Estimates from a network trained on simulations for real and hypothetical materials (not first-principles results):

an ML model of the study of adsorption in HSE06 (starting from r2SCAN's structures) run on orthorhombic Sc4SiCBi(310) surface (Cmcm, #63) finished: adsorption energy of O by HSE06 = -2.94 eV
an ML model of the study of adsorption in HSE06 (starting from r2SCAN+rVV10's structures) run on cubic Ni16Ca6As7(111) surface (Fm-3m, #225) finished: adsorption energy of S by HSE06 = -2.63 eV
an ML model of the study of adsorption in HSE06+D4 (starting from r2SCAN's structures) run on orthorhombic CuBa2O3(210) surface (Pnma, #62) finished: adsorption energy of H by HSE06+D4 = -1.29 eV
ML-RPBE run on hexagonal ZnCd3(0001) surface (P63/mmc, #194) finished: adsorption energy of COOH by RPBE = 0.26 eV